aluminum niobate (AlNbO4) in P2/c, No. 13 by ML-DFT-r2SCAN → highest longitudinal phonon frequency at gamma 896 cm-1
rubidium neodymium copper sulfide RbNd2CuS4 in Cmcm, No. 63 by ML-DFT-r2SCAN → highest longitudinal phonon frequency at gamma 325 cm-1